Estimated by a model fitted to DFT

At the ML-estimated HSE06 level, Ba in place of one Hf atom next to P in place of one Hf atom in monoclinic HfO2 (P21/c) (remark: shallow levels aren't counted) shows a +2/+1 level relative to the VBM of 0.5 eV.